Surrogate-model predictions

{"formula": "Ibam Ti6Ge5(010) on Pm-3m NbRh3(100)", "xc": "surrogate r²SCAN+rVV10", "work of separation [J/m²]": 4.22}
{"formula": "R-3m B(10-11) on Fm-3m SrO(100)", "xc": "surrogate r²SCAN+rVV10", "work of separation [J/m²]": 1.6}
{"formula": "TiB(210)–Rh(111) interface", "xc": "surrogate r²SCAN+rVV10", "remark": "this method has passed no lab check, and failed one on pairs that react", "work of separation [J/m²]": 5.39}
{"formula": "Pm-3m LaZn(110) on P21/c TaON(100)", "xc": "surrogate r²SCAN+rVV10", "remark": "this method failed a lab check: work of separation", "work of separation [J/m²]": 1.83}
{"formula": "CuS₂(110) [Pa3̄]/WS₂(0001) [P6₃/mmc] interface", "xc": "surrogate r²SCAN+rVV10", "remark": "this method failed a lab check: work of separation", "work of separation [J/m²]": 0.25}
{"formula": "Te(101̄0) [P3₁21]/CdSnAs₂(110) [I4̄2d] interface", "xc": "surrogate r²SCAN+rVV10", "work of separation [J/m²]": 0.55}
{"formula": "Ir(100) [Fm3̄m]/Mo₃Al₂C(100) [P4₁32] interface", "xc": "surrogate r²SCAN+rVV10", "work of separation [J/m²]": 5.28}
{"formula": "Cmc21 Mg2PN3(100) on R-3m MgB9N(0001)", "xc": "surrogate r²SCAN+rVV10", "work of separation [J/m²]": 1.44}
{"formula": "P42/mnm GeO2(100) on P42/nmc ZrO2(001)", "xc": "surrogate r²SCAN+rVV10", "work of separation [J/m²]": 0.61}
{"formula": "Pm-3m TiTc(110) on Pnma BeAl2O4(010)", "xc": "surrogate r²SCAN+rVV10", "remark": "this method failed a lab check: work of separation", "work of separation [J/m²]": 1.86}
{"formula": "P-3m1 Ni2In3(10-10) on Fm-3m YB12(111)", "xc": "surrogate r²SCAN+rVV10", "work of separation [J/m²]": 3.42}
{"formula": "Ru₅Si₃(100) [Pbam]/TaN(112̄0) [P6̄m2] interface", "xc": "surrogate r²SCAN+rVV10", "work of separation [J/m²]": 4.17}
{"formula": "TiW(100) [Fd3̄m] [bcc (100)]/ZrSi₂(010) [Cmcm] interface", "xc": "surrogate r²SCAN+rVV10", "work of separation [J/m²]": 4.43}
{"formula": "Li₂PdO₂(011) [Immm]/SrCaGe(100) [Pnma] interface", "xc": "surrogate r²SCAN+rVV10", "work of separation [J/m²]": 1.09}
{"formula": "Mo₃Ge(100) [Pm3̄n]/Pa(110) [I4/mmm] interface", "xc": "surrogate r²SCAN+rVV10", "work of separation [J/m²]": 4.33}
{"formula": "Fm-3m Ag(100) on I-42m Cu2ZnSiTe4(001)", "xc": "surrogate r²SCAN+rVV10", "remark": "this method failed a lab check: work of separation", "work of separation [J/m²]": 1.04}
{"formula": "LiPb(011̄2) [R3̄m]/W(110) [Im3̄m] interface", "xc": "surrogate r²SCAN+rVV10", "work of separation [J/m²]": 2.35}
{"formula": "PbI₂(0001) [P6₃mc] [4H polytype]/4H SiC(0001)B interface", "xc": "surrogate r²SCAN+rVV10", "work of separation [J/m²]": 0.63}
{"formula": "Co(111) [Fm3̄m]/Rb₂O(111) [Fm3̄m] interface", "xc": "surrogate r²SCAN+rVV10", "remark": "this method failed a lab check: work of separation", "work of separation [J/m²]": 0.67}
{"formula": "LiCoO₂(0001) [R3̄m]/Ba₃MgNb₂O₉(0001) [P3̄m1] interface", "xc": "surrogate r²SCAN+rVV10", "work of separation [J/m²]": 2.15}
{"formula": "SnO₂(110) [P4₂/mnm]/BiVO₄(010) [C2/c] interface", "xc": "surrogate r²SCAN+rVV10", "work of separation [J/m²]": 1.26}
{"formula": "Fm-3m Al(100) on Pm-3m ScRh3(111)", "xc": "surrogate r²SCAN+rVV10", "work of separation [J/m²]": 4.22}
{"formula": "PtGe₂(110) [Pnnm]/BaTiO₃(100) [Amm2] interface", "xc": "surrogate r²SCAN+rVV10", "remark": "this method failed a lab check: work of separation", "work of separation [J/m²]": 0.92}
{"formula": "Zr(0001) on SiO2(110) (rutile structure)", "xc": "surrogate r²SCAN+rVV10", "remark": "this method failed a lab check: a work of adhesion's change between two substrates", "work of separation [J/m²]": 2.32}